Estimates, from a fitted model

For each compound: ML-estimated melting temperature T_m [K]; ML-estimated characteristic Debye temperature [kelvin]; ML-estimated hardness [gigapascals]; ML-estimated thermal conductivity [W/(m K)]; ML-estimated volume per atom [Å³ per atom]
Hf1 O7 Pb2 W1, 1550 270 4.11 1.11 14.3
Al2 Fe1 Se4, 1433 250 2.90 2.94 23
Br5 Ca1 Eu1, 879 150 0.88 1.07 33
Hf3Zn5Si3O17, 1811 450 8.9 2.96 11.5
Fe1 Zr1, 1805 390 5.01 45.9 16.3
Al1 Rh5, 1933 450 2.51 56 13.8
Ca3As2, 1797 300 2.71 2.84 28
Si1 Yb1, 1672 290 4.81 14.9 21
Al4 Lu2 O9, 2265 630 15.0 9.9 10.5
F2, 78.0 160 0.52 2.33 15.2
Lu2 Se3, 2003 220 2.87 3.08 27
Ca1 Ti5, 1517 360 2.07 14.1 20
Ce0.81Sm0.19O1.9, 2694 440 8.7 6.5 13.6
La0.25Ce0.75H0.92I2, 1112 160 1.54 1.25 31
Cs1 Na2 Nb2 O8 Y1, 1504 360 4.40 1.28 15.9
Ba1 F12 Ta2, 629 210 2.13 1.22 14.8
As1 Ho1 Ni1, 1775 320 5.6 5.4 17.8
Eu1 Gd3 I11, 959 120 0.84 0.61 41
K0.08Cs0.92Cl, 883 170 0.227 0.68 36
In4 K1, 665 160 1.27 29.2 30
Cu1 V1, 1435 400 3.23 34.8 12.8
Cs2NdCl5, 1022 160 0.59 0.61 34
O3 Pb1 Tl4, 811 120 1.09 1.21 22
SmCrC2, 2229 480 14.2 9.8 12.6
Sc3Sb2, 2131 300 4.45 3.40 23
Sb1 Sr1 (space group Cmcm), 1481 210 2.05 1.84 36
Cl6 I1 S6 Si1, 325 150 0.75 0.86 29
Br9 Rb3 Tb2 (space group R-3c), 1012 130 0.498 0.56 35
Ba3 Br2 Si1, 1349 170 1.44 0.74 39
Ge9 Ho26 Ru8, 1573 230 5.01 1.15 23
Li1 P2 Sb1 Se6, 776 180 1.42 1.15 25
Hf1 Ir1 O6 Sr2, 2262 380 10.3 2.83 12.9